{"compound": "P-3m1 Ag2F(01-11) on P42/mnm GeO2(100)", "method": "ML-r2SCAN+rVV10", "remark": "this method failed a lab check", "ideal work of separation [J/m²]": 0.71}
{"compound": "film of hexagonal WC(101̄0) on RhMo₂(100) [Fd3̄m]", "method": "ML-r2SCAN+rVV10", "remark": "this method failed a lab check", "ideal work of separation [J/m²]": 5.45}